| formula | functional | remark | result |
|---|---|---|---|
| amorphous Si60Ti40 oxynitride with 27% N | ML-DFT (r2SCAN) | a learned potential made the glass | estimated E_gap (incl. tail states) 2.0 eV |
| melt-quenched amorphous Si22.8Y7.9Ta2.4Sc1.4O65.5 | ML-DFT (r2SCAN) | a learned potential made the glass | estimated E_gap (incl. tail states) 4.4 eV |
| melt-quenched amorphous silicon-arsenic-tellurium (6 at.% Si, 20 at.% As and 74 at.% Te) | ML-r2SCAN+D3 | a learned potential made the glass | estimated Eg (without band tails) 1.0 eV |
| melt-quenched amorphous Al19.4Si19.4O47.7N13.5 | ML-DFT (r2SCAN) | a learned potential made the glass | estimated E_gap (incl. tail states) 3.6 eV |